Approximate values from a learned model for possibly hypothetical materials

Within ML-RPBE, the (001) surface plane of OsCo$_{2}$Sn$_{3}$ (Cmmm) is found to have a DFT (RPBE) adsorption energy for H* of -0.74 eV.
Within an ML model of the study of adsorption in HSE06+D4 (starting from r2SCAN's structures), the (101) surface of CuPtSi2 (P21/m) is found to have an energy of adsorption of hydrogen from D4-corrected HSE06 of -0.83 eV.
The (20$\bar{2}$1) surface plane of SrMg$_{5}$Bi$_{4}$ (P$\bar{3}$m1) was studied in an ML model of the study of adsorption in HSE06 (starting from r2SCAN+rVV10's structures), where its HSE06 adsorption energy of CO equals -0.33 eV.
Within ML-RPBE, the (100) surface plane of LaY$_{7}$Sc$_{2}$ (Immm) is found to have an adsorption energy of OH calculated with the RPBE functional of -2.49 eV.
The (0001) surface plane of Ta$_{4}$CuGeS$_{9}$ (P6$_{3}$/mmc) was studied in ML-r2SCAN meta-GGA, where its E$_{ads}$(O) from r2SCAN equals 1.06 eV.
Within an ML model of the study of adsorption in HSE06 (starting from r2SCAN's structures), the (101) surface of NaCa2LaS4 (P1) is found to have a HSE06 adsorption energy of CO of -0.36 eV.
The (211) surface plane of Mg$_{3}$IrC (Pm$\bar{3}$m) was studied in ML-RPBE, where its DFT (RPBE) adsorption energy for N* equals -0.54 eV.
Within an ML model of the study of adsorption in HSE06 (starting from r2SCAN's structures), the (103) surface plane of PrMn$_{2}$P$_{2}$ (I4/mmm) is found to have a hybrid-DFT (HSE06) adsorption energy for *N of 0.10 eV.
The (010) surface of La2PtNO (Imm2) was studied in an ML model of the study of adsorption in HSE06 (starting from r2SCAN's structures), where its hybrid-DFT (HSE06) adsorption energy for *S equals -1.94 eV.
The (0001) surface plane of RuRh$_{4}$Ag$_{2}$ (R$\bar{3}$m) was studied in ML-r2SCAN meta-GGA, where its energy of adsorption of NH$_{3}$ (r²SCAN meta-GGA) equals -0.59 eV.
The (001) surface plane of bismuth chloride oxide (P4/nmm) was studied in an ML model of the study of adsorption in HSE06+D4 (starting from r2SCAN's structures), where its energy of adsorption of fluorine from D4-corrected HSE06 equals 2.23 eV.
Within an ML model of the study of adsorption in HSE06+D4 (starting from r2SCAN's structures), the (103) surface of CaAu5Sn2 (Immm) is found to have an energy of adsorption of hydrogen from D4-corrected HSE06 of -0.06 eV.